A machine-learned model estimated all of the following values to approximate the stated functional; they are not calculations or measurements. Some random noise has been added.

Property: separation energy per unit area (after relaxation, impurity kept on the side that minimizes the energy); system: the Pt(111)-on-β-gallia-type Ga2O3(100) interface carrying O at a coverage of 0.19 ML (remark: not checked against measurements); ML-r2SCAN value: 0.0 J/m².
Method: ML-r2SCAN; property: film-substrate work of separation (including relaxation, with the impurity remaining on the surface where it is more stable); structure: the Cu3Au(111)/Co2Si-type Ni2Si(101) interface with 1.3e15 B atoms per square centimetre (remark: not checked against measurements); value: 1.8 J/m2.
If ML-r2SCAN is used for W(110) deposited over a sheet density of 1.3e15 C atoms per cm² on molybdenum disilicide-type WSi2(101) (remark: not checked against measurements), the resulting work of separation (relaxed separated slabs minus the joined interface, per unit area, with the impurity on its preferred side) is 2.25 J/m2.
Applied to a film of Au(111) on rock salt-type NbC(110) with 7.1 F atoms per square nanometre at the interface (remark: this method has passed no lab check, and failed one on pairs that react), ML-r2SCAN+rVV10 gives the work of separation as about 0.3 J/m2.
The table lists the ML-r2SCAN+rVV10 relaxed work of adhesion for the interface between AgMg(110) and In2O3(110) (bixbyite structure) containing 7.6e14 S atoms per square centimetre (remark: this method failed a lab check: a work of adhesion's change between two substrates) as 1.7 J/m2.
As for the Ni(111)/Hf-ended SrHfO3(010) (orthorhombic perovskite structure) junction incorporating B at 0.15 monolayer coverage (remark: this method failed a lab check: a work of adhesion's change between two substrates), the relaxed separation work (lower of the values for leaving the impurity on the film or on the substrate) with ML-r2SCAN+rVV10 comes out at 2.2 J/m².
For the Sr(001)-on-BaO-ended cubic perovskite-type BaZrO3(001) interface carrying F at an areal density of 3.6 nm^-2 (remark: this method failed a lab check: a work of adhesion's change between two substrates), the ML-r2SCAN+rVV10 relaxed interfacial work of separation is about 1.0 J/m2.
